Machine-learning estimates for materials that may not exist (not calculations)

YTaRu2 (space group P4/mmm) by ML-DFT-r2SCAN -> bulk resistivity at room temperature 12.4 μΩ-cm
monoclinic Y3As2Si (space group C2/m, monoclinic) by ML-DFT-r2SCAN -> bulk resistivity at room temperature 28.6 μΩ-cm
cubic Pd3Hg3InTbLa3 (space group Pm-3m, cubic) by ML-DFT-r2SCAN -> bulk resistivity at room temperature 49 μΩ-cm
tetragonal W7Bi7CdNb42Nd (space group I4/mmm, tetragonal) by ML-DFT-r2SCAN -> bulk resistivity at room temperature 66 μΩ-cm
monoclinic Ir6Mg6Th3YLa3 (space group Cm, monoclinic) by ML-DFT-r2SCAN -> bulk resistivity at room temperature 79 μΩ-cm
tetragonal RuCoSrP2 (space group I-4m2, tetragonal) by ML-DFT-r2SCAN -> bulk resistivity at room temperature 25.8 μΩ-cm
hexagonal AuNiSr2As2 (space group P-6m2, hexagonal) by ML-DFT-r2SCAN -> bulk resistivity at room temperature 27.4 μΩ-cm
cubic La2C (space group F-43m, cubic) by ML-DFT-r2SCAN -> bulk resistivity at room temperature 125 μΩ-cm
monoclinic Pu2Na5Se8S4 (space group C2/m, monoclinic) by ML-DFT-r2SCAN -> bulk resistivity at room temperature 127 μΩ-cm
tetragonal Co2YB2 (space group I4/mmm, tetragonal) by ML-DFT-PBEsol -> bulk resistivity at room temperature 11.9 μΩ-cm
tetragonal Al5Pt (space group I4/mcm, tetragonal) by ML-DFT-PBEsol -> bulk resistivity at room temperature 23.7 μΩ-cm
TaTiSe (space group P4/nmm) by ML-DFT-r2SCAN -> bulk resistivity at room temperature 39.4 μΩ-cm
rhombohedral ZnSi2C2 (space group R-3m, rhombohedral) by ML-DFT-PBEsol -> bulk resistivity at room temperature 20.0 μΩ-cm
tetragonal TiSrGe3 (space group I4mm, tetragonal) by ML-PBEsol+SOC -> bulk resistivity at room temperature 36.5 μΩ-cm
cubic Hf4CaSe8 (space group Im-3, cubic) by ML-DFT-r2SCAN -> bulk resistivity at room temperature 82 μΩ-cm
cubic Zr3MgO (space group Pm-3m, cubic) by ML-DFT-r2SCAN -> bulk resistivity at room temperature 50 μΩ-cm
cubic Al5Ni2Sr (space group Im-3m, cubic) by ML-DFT-r2SCAN -> bulk resistivity at room temperature 11.1 μΩ-cm
orthorhombic IrSnZnMgY (space group Amm2, orthorhombic) by ML-DFT-r2SCAN -> bulk resistivity at room temperature 34.1 μΩ-cm
tetragonal GaZn2Li (space group I4/mmm, tetragonal) by ML-DFT-r2SCAN -> bulk resistivity at room temperature 9.7 μΩ-cm
Ta7Ti4InN8 (space group R-3) by ML-DFT-r2SCAN -> bulk resistivity at room temperature 76 μΩ-cm
monoclinic Al7ZnBa2 (space group C2/m, monoclinic) by ML-DFT-PBEsol -> bulk resistivity at room temperature 29.6 μΩ-cm
orthorhombic Sc2GeS (space group Cmcm, orthorhombic) by ML-DFT-r2SCAN -> bulk resistivity at room temperature 41.5 μΩ-cm
orthorhombic BiZrHfNaSbAs (space group Cmmm, orthorhombic) by ML-PBEsol+SOC -> bulk resistivity at room temperature 48 μΩ-cm
tetragonal Pt3Bi3O11 (space group P42/mmc, tetragonal) by ML-DFT-PBEsol -> bulk resistivity at room temperature 59 μΩ-cm
tetragonal Cu2TmGe2 (space group I4/mmm, tetragonal) by ML-DFT-r2SCAN -> bulk resistivity at room temperature 13.2 μΩ-cm
monoclinic VNb2O (space group Cc, monoclinic) by ML-DFT-r2SCAN -> bulk resistivity at room temperature 65 μΩ-cm
rhombohedral ThY3Ge3 (space group R3c, rhombohedral) by ML-DFT-r2SCAN -> bulk resistivity at room temperature 161 μΩ-cm
cubic InRuY2 (space group Fm-3m, cubic) by ML-DFT-r2SCAN -> bulk resistivity at room temperature 23.1 μΩ-cm
LiCuSi (space group P63/mmc) by ML-DFT-r2SCAN -> bulk resistivity at room temperature 14.8 μΩ-cm
Hf3U2CrSi4 (space group P-3m1) by ML-DFT-r2SCAN -> bulk resistivity at room temperature 79 μΩ-cm
tetragonal ZnRh2Sb (space group I4/mmm, tetragonal) by ML-DFT-PBEsol -> bulk resistivity at room temperature 12.0 μΩ-cm
Lu5Co4Si14 (space group P21/c) by ML-DFT-r2SCAN -> bulk resistivity at room temperature 71 μΩ-cm